Estimated by a model fitted to DFT

Within ML-HSE06, Cl on C's site next to N on C's site in 4H-SiC (remark: shallow levels aren't counted) is found to have a ε(+1/0) above the valence band maximum of 2.3 eV.

Within estimated HSE06, one F atom in an interstitial position and the Cu_i defect on neighbouring sites in beta-Ga2O3 (space group C2/m) (remark: shallow levels aren't counted) is found to have a (+1/0) level measured from the valence band maximum of 2.28 eV.

O occupying one Ge site in the first coordination shell of Ca occupying one Ge site in zinc-blende SiGe (an ordered alloy) was studied in ML-HSE06, where its binding energy (positive if they attract) (between neutral defects) equals 2.11 eV.

P(O) diffusing via V(O) in charge state -1 in ZnO (space group P63mc) (wurtzite) was studied in ML-r2SCAN, where its energy barrier for diffusion (excluding formation) equals 2.93 eV.

Within ML-predicted HSE06, a F_i interstitial beside a Mg atom occupying a Ge site in diamond-cubic Ge is found to have a binding energy for all-neutral constituents of 1.55 eV.

The nearest-neighbour pair of a single Si atom replacing Zr and an interstitial C atom in monoclinic ZrO2 (space group P21/c) was studied in surrogate HSE06, where its stabilization energy of the pair in Si_Zr(0) + C_i(-2) → Si_Zr–C_i(-2) equals 1.63 eV.

A complex of substitutional F on the O sublattice and a Re atom occupying a Zr site in zircon-type ZrSiO4 was studied in surrogate HSE06, where its binding energy of the complex formed via F_O(+1) + Re_Zr(-1) → F_O–Re_Zr(0) equals 0.77 eV.

Within ML-predicted r2SCAN, Mo on interstitial sites [+3] in tetragonal SrTiO3 is found to have a migration barrier of 2.22 eV.